ML-r2SCAN meta-GGA gives ordered Zr0.5Ti0.5N in P4/mmm a K_0 of 270 GPa.